Values estimated by a neural network (not calculations):

| Crystal | Method | Remark | Static dielectric constant ε0 |
|---|---|---|---|
| amorphous Ga4Sb74Se22 | ML-r2SCAN meta-GGA | a learned potential made the glass | 40.4 |